# Machine-learning estimates for materials that may not exist

## AlGaAs2(001)/CuAl interface
ML-r2SCAN with HSE06 band edges results
remark: this method failed a lab check
n-SBH: 0.9 eV